Machine-learning estimates, not calculations

ML-estimated r2SCAN+rVV10 run on tetragonal CoSn2(101) deposited on cubic Cu(111) finished: work of separation = 2.17 J/m²
ML-estimated r2SCAN+rVV10 run on hexagonal Ti3SiC2(0001) deposited on cubic LuMg(111) finished: work of separation = 4.12 J/m²
ML-estimated r2SCAN+rVV10 run on hexagonal NiSb(10-10) deposited on cubic TiRu(100) finished: work of separation = 2.83 J/m²
ML-estimated r2SCAN+rVV10 run on cubic LaBi(100) deposited on tetragonal TaAs(103) finished: work of separation = 1.07 J/m²
ML-estimated r2SCAN+rVV10 run on monoclinic Y2Si2O7(010) deposited on cubic ZrO2(111) finished: work of separation = 1.15 J/m²
ML-estimated r2SCAN+rVV10 run on Fddd TiSi2(111) on Pnma PtGe(001) finished: work of separation = 2.24 J/m²
ML-estimated r2SCAN+rVV10 run on tetragonal TaRu(111) deposited on trigonal Mg4Nb2O9(0001) (remark: this method failed a lab check: work of separation) finished: work of separation = 1.84 J/m²
ML-estimated r2SCAN+rVV10 run on cubic CoSi2(110) deposited on tetragonal CuAlS2(110) (remark: this method failed a lab check: work of separation) finished: work of separation = 1.52 J/m²
ML-estimated r2SCAN+rVV10 run on cubic GaN(110) deposited on orthorhombic Ca3SiO(100) finished: work of separation = 1.51 J/m²
ML-estimated r2SCAN+rVV10 run on cubic CuI(110) deposited on tetragonal Tb2O2Te(103) finished: work of separation = 0.56 J/m²
ML-estimated r2SCAN+rVV10 run on cubic LaCd(100) deposited on orthorhombic NaMgF3(101) (remark: this method failed a lab check: work of separation) finished: work of separation = 1.06 J/m²
ML-estimated r2SCAN+rVV10 run on orthorhombic Hf3AlN(001) deposited on cubic LaPt2(110) finished: work of separation = 3.37 J/m²
ML-estimated r2SCAN+rVV10 run on hexagonal AlTi4N3(0001) deposited on hexagonal NbSe2(0001) finished: work of separation = 3.1 J/m²
ML-estimated r2SCAN+rVV10 run on cubic SrHg(110) deposited on cubic BeTe(110) (remark: this method failed a lab check: work of separation) finished: work of separation = 0.87 J/m²
ML-estimated r2SCAN+rVV10 run on Pm-3m YMg(111) on Fm-3m ScAs(100) finished: work of separation = 1.45 J/m²
ML-estimated r2SCAN+rVV10 run on hexagonal Pd2Si(0001) deposited on tetragonal CoPt(100) finished: work of separation = 3.56 J/m²
ML-estimated r2SCAN+rVV10 run on P63/mmc Ti3SiC2(0001) on I41/amd TaBO4(110) (remark: this method failed a lab check: work of separation) finished: work of separation = 3.59 J/m²
ML-estimated r2SCAN+rVV10 run on R-3m Bi(01-12) on I41md TaP(001) finished: work of separation = 2.87 J/m²
ML-estimated r2SCAN+rVV10 run on Be(0001) deposited on LaInO3(010) (remark: this method failed a lab check: a work of adhesion's change between two substrates) finished: work of separation = 2.23 J/m²
ML-estimated r2SCAN+rVV10 run on Cmcm ZrSi2(001) on P6/mmm NbB2(10-11) finished: work of separation = 2.59 J/m²
ML-estimated r2SCAN+rVV10 run on Cmcm ZrSi2(010) on Pm-3m Ti3InN(100) finished: work of separation = 3.92 J/m²
ML-estimated r2SCAN+rVV10 run on P6/mmm YCu5(11-21) on Fm-3m NdSb(100) finished: work of separation = 1.87 J/m²
ML-estimated r2SCAN+rVV10 run on tetragonal MoO2(101) deposited on cubic BeTe(110) (remark: this method failed a lab check: work of separation) finished: work of separation = 0.93 J/m²
ML-estimated r2SCAN+rVV10 run on Pm-3m HfRu(110) on Fd-3m Si(100) (remark: this method failed a lab check: work of separation) finished: work of separation = 3.23 J/m²
ML-estimated r2SCAN+rVV10 run on W(111) [Pm-3n] deposited on tetragonal Co2B(110) finished: work of separation = 6.45 J/m²
ML-estimated r2SCAN+rVV10 run on tetragonal NbIr(110) deposited on rhombohedral CaGa2As2(10-14) (remark: this method failed a lab check: work of separation) finished: work of separation = 2.28 J/m²
ML-estimated r2SCAN+rVV10 run on Fm-3m Pt(100) on Cmc21 HfGeTe4(010) (remark: this method failed a lab check: work of separation) finished: work of separation = 1.44 J/m²
ML-estimated r2SCAN+rVV10 run on hexagonal Ho(0001) deposited on hexagonal LaCu2(10-11) finished: work of separation = 2.4 J/m²
ML-estimated r2SCAN+rVV10 run on Im-3m Na(100) on Imma Zn2SnO4(001) [spinel (100)] (remark: this method failed a lab check: work of separation) finished: work of separation = 1.39 J/m²
ML-estimated r2SCAN+rVV10 run on cubic YIr2(110) deposited on rhombohedral RbNdS2(0001) (remark: this method failed a lab check: work of separation) finished: work of separation = 0.47 J/m²
ML-estimated r2SCAN+rVV10 run on P6/mmm YCu5(0001) on Fm-3m Ca(111) finished: work of separation = 2.1 J/m²
ML-estimated r2SCAN+rVV10 run on hexagonal Nb2GaC(0001) deposited on rhombohedral B13C2(01-15) finished: work of separation = 4.61 J/m²